# A fitted model's guesses for materials that may not exist

Within ML-r²SCAN+rVV10 with HSE06 band edges, orthorhombic Cu$_{2}$ZnSiS$_{4}$(010) grown on cubic GaAs(110) is found to have a valence band offset of Cu$_{2}$ZnSiS$_{4}$ with respect to GaAs of -0.67 eV.